Properties predicted by machine learning for real and hypothetical materials (not calculations).

When Ta(Sc) in monoclinic scandium tantalate (ScTaO4) (space group No. 13) is calculated with ML-DFT-HSE06 (remark: further charges may be stable), the donor level (+1/0) above E_v is 5.07 eV.
We ran ML-r2SCAN and r2SCAN+rVV10 on monoclinic arsenic pentaselenide (As2Se5) (space group No. 14) and found that its ε_s is 8.4.